Values estimated by a neural network for possibly hypothetical materials.

Crystal & Symmetry & System & Theory & Remark & Result \\
\hline
film of Au (111) on Mo-terminated Mo3Si (001) (A15 type) & - & - & ML-r2SCAN+rVV10 & this method failed a lab check & work of interfacial separation per unit area 3.0 J m⁻² \\
Ba0.5Pb0.5Ti0.5Ge0.5O3/BaSn0.5Ge0.5O3 heterojunction, strained to Ca0.5Pb0.5HfO3 (001) & - & - & an ML model of a dielectric-dependent hybrid with spin–orbit coupling & this method failed a lab check & Ev(Ba0.5Pb0.5Ti0.5Ge0.5O3) - Ev(BaSn0.5Ge0.5O3) 0.8 eV \\
CaBi4Te7 & #164 & temperature: 300 & ML-r2SCAN+rVV10 & - & isotropic average of the lattice thermal conductivity tensor at 300 K without isotopic disorder (phonon Boltzmann equation, r2SCAN meta-GGA) 1.5 W m⁻¹ K⁻¹ \\
Ba2PtH4 & #139 & - & ML-r2SCAN+rVV10 & - & estimated electronic band gap 1.6 eV \\
Ra2ZrS4 & #139 & Ra vacancy (V_Ra) diffusion, ion charge: 2, path: the easiest & ML-HSE06 on a learned potential's paths & - & migration energy 1.0 eV \\
monolayer ZrNCl on Cd(10-10) & - & - & ML-r2SCAN+rVV10 with HSE06 band edges & this method failed a lab check & electron barrier height 0.2 eV \\
LaNi2Sb2 & P4/nmm & - & ML-r2SCAN & - & intrinsic resistivity at 300 K 32 μΩ·cm \\
amorphous Si67Ge20Bi13 oxide & - & - & ML-r2SCAN+rVV10 & a learned potential made the glass & Young's modulus E 55 GPa \\